Surrogate-model predictions

Q: What does surrogate HSE06 give for the Mg_Sc–Se_O complex in bixbyite scandium sesquioxide (remark: shallow levels aren't counted)?
A: The transition level (+/3+) above E_v is 1.15 eV.

Q: What does ML-predicted HSE06 give for Cr interstitial migration in trigonal silicon(IV) oxide (SiO2) [#154] (α-quartz, charge state +1)?
A: The migration barrier is 0.31 eV.